A fitted model's guesses:

When monoclinic ScCu₂Mo₂O₉ (space group C2/m, No. 12) is calculated with ML-r²SCAN (remark: without LO-TO splitting), the highest phonon wavenumber at q = 0 (without LO–TO splitting) is 908 cm^-1.
When Zr5Bi3S (space group P63/mcm) is calculated with ML-r²SCAN (remark: without LO-TO splitting), the highest phonon wavenumber at q = 0 (without LO–TO splitting) is 346 cm^-1.
When triclinic RhAuF₆ (space group P1̄, No. 2) is calculated with ML-r²SCAN (remark: without LO-TO splitting), the highest phonon wavenumber at q = 0 (without LO–TO splitting) is 590 cm^-1.
We ran ML-r²SCAN on tetragonal Li₄TbGeSe₅ (space group I4/mmm, No. 139) (remark: without LO-TO splitting) and found that its highest phonon wavenumber at q = 0 (without LO–TO splitting) is 345 cm^-1.
When monoclinic Cs₄NaNb₅O₁₅ (space group Pm, No. 6) is calculated with ML-r²SCANh (remark: without LO-TO splitting), the highest phonon wavenumber at q = 0 (without LO–TO splitting) is 894 cm^-1.
We ran ML-r²SCAN on Ca2PtGaO6 (space group P21/c) (remark: without LO-TO splitting) and found that its highest phonon wavenumber at q = 0 (without LO–TO splitting) is 712 cm^-1.
We ran ML-r²SCAN+U on Al4Cu4Ir3OsO24 (space group P-31c) (remark: without LO-TO splitting) and found that its highest phonon wavenumber at q = 0 (without LO–TO splitting) is 777 cm^-1.
We ran ML-r²SCAN on monoclinic gadolinium orthoniobate (remark: without LO-TO splitting) and found that its highest phonon wavenumber at q = 0 (without LO–TO splitting) is 800 cm^-1.
We ran ML-r²SCAN on orthorhombic ThV₄O₁₂ (space group Pbcn, No. 60) (remark: without LO-TO splitting) and found that its highest phonon wavenumber at q = 0 (without LO–TO splitting) is 1061 cm^-1.
We ran ML-PBEsol+U on monoclinic Ho₂BrClO₂ (space group Pm, No. 6) (remark: without LO-TO splitting) and found that its highest phonon wavenumber at q = 0 (without LO–TO splitting) is 539 cm^-1.
We ran ML-r²SCAN+rVV10 on triclinic C₂H₈OTaI (space group P1̄, No. 2) (remark: without LO-TO splitting) and found that its highest phonon wavenumber at q = 0 (without LO–TO splitting) is 3268 cm^-1.
When GaHf2NbO8 (space group P-1) is calculated with ML-r²SCAN (remark: without LO-TO splitting), the highest phonon wavenumber at q = 0 (without LO–TO splitting) is 819 cm^-1.